Learned estimates of DFT results (not simulated directly):

Task: estimate the ML-DFT (LDA) result for ThPt₂Sn in No. 194.
Answer: D_calc 15 g/cc

Q: What does ML-r2SCAN+rVV10 give for BAs(111)A covered by PbZrO₃(001), coincidence cell 3?
A: The interface dipole is -2.0 eV.

Task: estimate the ML-r2SCAN shifted to the HSE06 gap result for GeMo₂O₈ in No. 31.
Answer: refractive index n in the crystallographic c direction at λ = 589 nm 2.1

Task: estimate the ML-r2SCAN+rVV10 result for Pb₂₀As₂₅Se₅₅ glass (at.%) (remark: a learned potential made the glass).
Answer: average CN 3

Q: What does ML-r2SCAN shifted to the HSE06 gap give for Na₂MnNp₂O₆ in No. 95?
A: The refractive index at 589 nm is 2.1.

Q: What does ML-r2SCAN+U give for Mn₄Si₃GeF₂₄ in No. 2?
A: The Curie-Weiss temperature θCW is -13 K.

Q: What does ML-r2SCAN+rVV10 with HSE06 band edges give for Ba₂NF(101̄4) grown on LaSF(001)?
A: The ΔEc (Ba₂NF relative to LaSF) is 1.5 eV.

Q: What does ML-r2SCAN+rVV10 shifted to the HSE06 gap give for In₂Se₅ in No. 15?
A: The refractive-index anisotropy at 589 nm is 0.8.

Q: What does ML-DFT-r2SCAN give for La₄N₃In₄ in No. 71?
A: The D_calc is 6.9 g/cc.

Task: estimate the ML-r2SCAN shifted to the HSE06 gap result for BaY2ZnS5 in I4/mcm.
Answer: threshold energy for direct absorption of 1 per micrometer 2.9 eV

Task: estimate the ML-r2SCAN+rVV10 result for Sr₈CoCu₃Ge₄ in No. 71.
Answer: volume-normalised absorption cross-section of a small spherical particle in water over 400–700 nm 21 μm²/μm³

Q: What does ML-DFT-r2SCAN give for a neutral missing Y atom (VY) in YRhCuSi₂ in No. 119?
A: The vacancy-induced change in total magnetic moment is 0.00 Bohr magnetons.

Task: estimate the ML-DFT-r2SCAN result for ScNiCuIn in No. 216.
Answer: DOS(EF) 0.55 per eV per atom

Q: What does ML-r2SCAN+rVV10 give for Si₆O₇Cl₁₀ in No. 11?
A: The electron effective mass along the c axis is 0.7 m_e.

Task: estimate the ML-DFT-r2SCAN result for Zn₂GaAl₆ in No. 12.
Answer: −ε′/ε″ (633 nm) 1.7

Task: estimate the ML-DFT-r2SCAN result for Ca₂Ti₃O₈ in No. 186.
Answer: bulk modulus divided by modulus of rigidity 3.3

Q: What does ML-DFT-r2SCAN give for Ba₂In₃Al₄Sn in No. 115?
A: The volume-normalised absorption cross-section of a small spherical particle in water over 700–1350 nm is 4.6 μm²/μm³.

Q: What does ML-DFT-r2SCAN give for TbAsPd in No. 11?
A: The longitudinal elastic wave velocity (vl) is 4.3 km/s.

Q: What does ML-DFT-r2SCAN give for Hf₅Zn₃ in No. 123 (remark: probably metallic, and in good metals electrons carry most of the heat)?
A: The minimum lattice thermal conductivity κ_min is 0.66 W/mK.

Task: estimate the ML-r2SCAN+SOC result for Na₄Al₃Ge₃O₁₂(NO₂) in No. 9.
Answer: r2SCAN+SOC band gap 3.4 eV

Task: estimate the ML-DFT-r2SCAN result for amorphous Ti73B27 (remark: a learned potential made the glass).
Answer: average CN 12

Q: What does ML-DFT-r2SCAN give for Se6RuTi3 in Amm2?
A: The maximum magnetic moment on an individual atom is 0.5 Bohr magnetons.

Q: What does ML-DFT-HSE06 give for Ge₁₀F₁₁NO₂ in No. 4?
A: The predicted Eg (with SOC) is 3.7 eV.

Task: estimate the ML-r2SCAN+rVV10 result for ZrH₇FCuBr₂O₆ in No. 62.
Answer: electron density-of-states effective mass 16 m_e